Surrogate-model predictions

| formula | functional | remark | work of separation [J/m²] |
|---|---|---|---|
| I4/m Ti5Te4(110) on Pm-3n Nb3Ge(100) | ML-estimated r²SCAN+rVV10 | - | 1.79 |
| hexagonal Ta₄AlC₃(0001)/cubic ZrRh₃(100) | ML-estimated r²SCAN+rVV10 | - | 5.92 |
| face-centered cubic Au(111)/L12-ordered CuAu₃(100) | ML-estimated r²SCAN+rVV10 | - | 2.63 |
| cubic SnF₃(100)/cubic KMnF₃(100) | ML-estimated r²SCAN+rVV10 | - | 0.64 |
| orthorhombic ZrPtGe(001)/cubic Ir(100) | ML-estimated r²SCAN+rVV10 | - | 4.59 |
| Cmcm NaAlF4(010) on P42/nmc HfO2(001) | ML-estimated r²SCAN+rVV10 | - | 0.71 |
| P63/mmc AuSn(0001) on I41/amd CaCrO4(100) | ML-estimated r²SCAN+rVV10 | this method failed a lab check: work of separation | 0.48 |
| orthorhombic AuSn₄(010)/cubic BaMoO₃(100) | ML-estimated r²SCAN+rVV10 | - | 0.98 |
| orthorhombic Ir₂Si(010)/rhombohedral RbSmO₂(10-14) | ML-estimated r²SCAN+rVV10 | this method failed a lab check: work of separation | 1.3 |
| cubic Yb(111)/inverse perovskite Ti₃InN(111) | ML-estimated r²SCAN+rVV10 | - | 2.08 |
| Ta(110) on C-ended WC(0001) (tungsten carbide structure) | ML-estimated r²SCAN+rVV10 | this method has passed no lab check, and failed one on pairs that react | 8.33 |
| cubic V₃Ge(110)/tetragonal ZnSnAs₂(110) | ML-estimated r²SCAN+rVV10 | this method failed a lab check: work of separation | 3.59 |
| I4/mcm TiSb2(101) on R-3m SrCN2(01-12) | ML-estimated r²SCAN+rVV10 | this method failed a lab check: work of separation | 0.69 |
| orthorhombic PdGe(011)/cubic CoAl(100) | ML-estimated r²SCAN+rVV10 | - | 3.84 |
| orthorhombic Sc₂Te₃(001)/monoclinic As₂S₃(010) | ML-estimated r²SCAN+rVV10 | - | 0.41 |
| La(111) on Mo2C(110) (ζ-Fe2N structure) | ML-estimated r²SCAN+rVV10 | this method has passed no lab check, and failed one on pairs that react | 3.34 |
| P21/m TaSe3(001) on Immm K2PtS2(001) | ML-estimated r²SCAN+rVV10 | this method failed a lab check: work of separation | 0.45 |
| cubic NiMnSb(110)/orthorhombic BiInO₃(100) | ML-estimated r²SCAN+rVV10 | this method failed a lab check: work of separation | 2 |
| cubic V₃Sb(100)/face-centered cubic Th(100) | ML-estimated r²SCAN+rVV10 | - | 2.95 |
| A15 W(100)/cubic AgBr(100) | ML-estimated r²SCAN+rVV10 | this method failed a lab check: work of separation | 2.1 |
| hexagonal VB₂(10-11)/hexagonal Hf₃Al₃C₅(0001) | ML-estimated r²SCAN+rVV10 | - | 2.72 |
| hexagonal Co(10-11)/tetragonal NbPd₃(001) | ML-estimated r²SCAN+rVV10 | - | 4.73 |
| Pnma Ru2Si(100) on Fm-3m Pb(111) | ML-estimated r²SCAN+rVV10 | - | 2.68 |
| hexagonal Mg(0001)/δ-TaNi₃(001) | ML-estimated r²SCAN+rVV10 | - | 2.91 |